Surrogate-model predictions

Crystal  Theory  Remark  Interfacial work of separation [J/m^2]
Tc (0001) [P6_3/mmc] on top of NbGa3 (101) [I4/mmm]  surrogate r²SCAN+rVV10  -  3.99
Fddd RuAl2(001) on Cmc21 Bi2GeO5(100)  surrogate r²SCAN+rVV10  -  2.27
KAuO2 (001) [Pmmm] on top of HfO2 (111) [Fm-3m]  surrogate r²SCAN+rVV10  -  0.34
Fe (110) [Im-3m] on top of Bi2MgO6 (101) [P4_2/mnm]  surrogate r²SCAN+rVV10  this method failed a lab check: work of separation  4.59
Pt2Si (101) [I4/mmm] on top of CeO2 (110) [Fm-3m]  surrogate r²SCAN+rVV10  this method failed a lab check: work of separation  1.1
La10Si8O3 (10-10) [P6/mmm] on top of TbHg (111) [Pm-3m]  surrogate r²SCAN+rVV10  -  1.99
AgAlTe2 (103) [I-42d] on top of RbLaO2 (0001) [R-3m]  surrogate r²SCAN+rVV10  -  0.36
Ta (111) [Im-3m] on top of PdSb2 (111) [Pa-3]  surrogate r²SCAN+rVV10  -  4.36
Re (0001)/MoSi2 (101) (molybdenum disilicide type) stack  surrogate r²SCAN+rVV10  this method has passed no lab check, and failed one on pairs that react  4.57
NaHoS2 (10-14) [R-3m] on top of AgI (110) [F-43m]  surrogate r²SCAN+rVV10  -  0.42
Ir (111) [Fm-3m] on top of Ru7B3 (0001) [P6_3mc]  surrogate r²SCAN+rVV10  -  5.25
Pm-3m ThRh3(111) on P-4m2 AlInAs2(100) [zincblende (110)]  surrogate r²SCAN+rVV10  this method failed a lab check: work of separation  2.75
ZrGe2 (001) [Cmcm] on top of Hf5Te4 (110) [I4/m]  surrogate r²SCAN+rVV10  -  1.76
BaO (100) [Fm-3m] on top of NaInS2 (10-14) [R-3m]  surrogate r²SCAN+rVV10  -  0.85
I4/mcm AgAuF4(110) on I-42d CuAlSe2(110)  surrogate r²SCAN+rVV10  -  1.32
P4/mmm CuAu(001) on I4/mmm TiGa3(112)  surrogate r²SCAN+rVV10  -  2.95
TiSi2 (001) [Cmcm] on top of Ta2O5 (111) [C2/c]  surrogate r²SCAN+rVV10  this method failed a lab check: work of separation  1.21
Ca2Ge (001) [Pnma] on top of Sr2SnS4 (010) [Ama2]  surrogate r²SCAN+rVV10  -  1.31
Ti3O (0001) [P-31c] on top of CdCl2 (0001) [R-3m]  surrogate r²SCAN+rVV10  this method failed a lab check: work of separation  2.15
Gd3BiO3 (001) [C2/m] on top of SrZnO2 (001) [Pnma]  surrogate r²SCAN+rVV10  -  1.28
Zn (0001) [P6_3/mmc] on top of Pb (100) [Fm-3m]  surrogate r²SCAN+rVV10  -  0.93
P4/nmm HfSiS(001) on P42/mnm RuO2(101)  surrogate r²SCAN+rVV10  -  0.73
W (100) [Im-3m] on top of InBi (001) [P4/nmm]  surrogate r²SCAN+rVV10  -  2.85
LuMg (100) [Pm-3m] on top of RbLuSe2 (10-14) [R-3m]  surrogate r²SCAN+rVV10  this method failed a lab check: work of separation  0.89
ZnS (0001)B [P6_3mc] on top of TlSbTe2 (0001) [R-3m]  surrogate r²SCAN+rVV10  -  0.26
ZrAl3 (101) [I4/mmm] on top of Ti5Al2C3 (0001) [R-3m]  surrogate r²SCAN+rVV10  -  3.49
Nb3B4 (101) [Immm] on top of CdSe (10-10) [P6_3mc]  surrogate r²SCAN+rVV10  this method failed a lab check: work of separation  1.78
Cmcm ScGe(010) on Fm-3m La(110)  surrogate r²SCAN+rVV10  -  1.79
Fd-3m LuIr2(100) on P42/nmc HfO2(100)  surrogate r²SCAN+rVV10  this method failed a lab check: work of separation  2.42
I-42d ZnCN2(110) on P21/m V2O5(001)  surrogate r²SCAN+rVV10  -  0.4
SnSe (100) [Pnma] on top of LaCuOSe (101) [P4/nmm]  surrogate r²SCAN+rVV10  -  0.68
NiB (111) [Cmcm] on top of AgCl (110) [Fm-3m]  surrogate r²SCAN+rVV10  this method failed a lab check: work of separation  1.21